Estimates for ideal, clean interfaces

Task: estimate the surrogate r²SCAN+rVV10 result for Pnma IrSi(010) on P63/mmc Ru(10-10).
Answer: work of separation 4.53 J/m^2